However they are worded, all statements below give machine-learned estimates of the named method's results, not calculations or measurements. Some random noise has been added.

According to ML-predicted DFT-r2SCAN, the relaxed work of adhesion for Re(0001) bonded to wurtzite-type AlN(11-20) with manganese at a coverage of 2/3 ML in between (remark: not checked against measurements) equals 3.2 J/m².
The short answer is that the ML-predicted DFT-r2SCAN work of adhesion (energy per area to part the interface into relaxed surfaces, leaving the impurity where the energy is lower) for a film of Rh(001) on HfO2(101) (tetragonal zirconia type) with boron at 8.9 atoms per nm² at the interface (remark: not checked against measurements) is about 1.5 J/m².
The separation energy per unit area (after relaxation, impurity kept on the side that minimizes the energy) obtained with ML-predicted r2SCAN+rVV10 for an interface holding 7.8e14 atoms/cm² of fluorine between Ni(001) and rock salt-type VC(001) (remark: this method has passed no lab check, and failed one on pairs that react) is about 1.7 J/m².
In ML-predicted DFT-r2SCAN, the relaxed work of adhesion associated with Ir(001) on TiO2-terminated cubic perovskite-type BaTiO3(001) with an amount of manganese equivalent to 1/3 ML trapped beneath the film (remark: not checked against measurements) is about 1.8 J/m².
For reference, the ML-predicted r2SCAN+rVV10 work of separation after relaxation for Ba(110) on TaN-terminated ε-Fe2N-type Ta2N(10-11) with silicon at 1.75 monolayer coverage between them (remark: this method has passed no lab check, and failed one on pairs that react) is 1.9 J/m².
Note that the ML-predicted DFT-r2SCAN relaxed work of adhesion for a layer of Mo(110) on a substrate of ζ-Fe2N-type Mo2C(101) with hydrogen at a coverage of 0.58 ML sandwiched between them (remark: not checked against measurements) is 3.1 J/m².
ML-predicted r2SCAN+rVV10 puts the work of separation for the Ni(111)/Al2O3(11-20) (corundum type) boundary decorated with hydrogen at an areal density of 7.0 nm^-2 (remark: this method failed a lab check: a work of adhesion's change between two substrates) at 0.9 J/m².
For the Cu(001)/fluorite-type CaF2(111) stack with manganese at 0.25 monolayer coverage between the layers (remark: this method failed a lab check: a work of adhesion's change between two substrates), ML-predicted r2SCAN+rVV10 gives the work of separation (relaxed separated slabs minus the joined interface, per unit area, with the impurity on its preferred side) as 0.75 J/m².
Within the ML-predicted r2SCAN+rVV10 approximation, the relaxed separation work (lower of the values for leaving the impurity on the film or on the substrate) for the Mo(110)/Ga2O3(100) (β-gallia type) boundary decorated with 11.4 titanium atoms per square nanometre (remark: this method failed a lab check: a work of adhesion's change between two substrates) takes the value about 3.3 J/m².
For an overlayer of Ni(001) on N-terminated TaN(11-21) (ε-TaN type) with an amount of oxygen equivalent to 1/4 ML at the buried interface (remark: this method has passed no lab check, and failed one on pairs that react), the interfacial work of separation expected from ML-predicted r2SCAN+rVV10 is 2.2 J/m².
Note that the ML-predicted r2SCAN+rVV10 relaxed interfacial work of separation for the Bi(0001)-on-orthorhombic perovskite-type LaScO3(010) interface carrying 2.3 atoms of fluorine per square nanometre (remark: this method failed a lab check: a work of adhesion's change between two substrates) is 0.7 J/m².
Method: ML-predicted DFT-r2SCAN; property: relaxed separation work; structure: the Sb(0001)-on-tugarinovite-type MoO2(010) interface carrying 8.4e14 oxygen atoms per square centimetre (remark: not checked against measurements); value: about 0.3 J/m².
The ML-predicted r2SCAN+rVV10 prediction for the relaxed work of separation (impurity left on the energetically preferred surface) of the Ag(001)/TiSi2(111) (C49 type) interface with fluorine at 7.8 atoms per nm² (remark: this method has passed no lab check, and failed one on pairs that react) is 0.8 J/m².
For Au(001) on B-terminated aluminium diboride-type NbB2(0001) with fluorine at 0.58 monolayer coverage trapped beneath the film (remark: this method has passed no lab check, and failed one on pairs that react), the work of separation (relaxed separated slabs minus the joined interface, per unit area, with the impurity on its preferred side) expected from ML-predicted r2SCAN+rVV10 is about 1.01 J/m².
Question: For Sn(100) on ruthenium diboride-type RuB2(210) with hydrogen at 0.25 monolayer coverage where the two meet (remark: not checked against measurements), what is the work of separation (relaxed separated slabs minus the joined interface, per unit area, with the impurity on its preferred side) in ML-predicted DFT-r2SCAN? Answer: 1.1 J/m².
Note on the Pt(111)/TiSi-terminated Mn5Si3-type Ti5Si3(0001) stack with fluorine at 12.5 atoms per nm² between the layers (remark: this method has passed no lab check, and failed one on pairs that react): work of adhesion (energy per area to part the interface into relaxed surfaces, leaving the impurity where the energy is lower) with ML-predicted r2SCAN+rVV10 is about 0.6 J/m².
